Learned estimates of DFT results for materials that may not exist (not simulated directly)

a-(ZrO2)0.55(TiO2)0.392(La2O3)0.058 | ML-r2SCAN with HSE06's shift (remark: a learned potential made the glass; this method failed a lab check) | predicted optical band gap Eg from the Tauc plot: 4.37 eV